Surrogate-model predictions

At the estimated r2SCAN level, diffusing Ni interstitials, q = +2 in SiC (space group F-43m) (3C) shows a long-range migration barrier of 2.83 eV.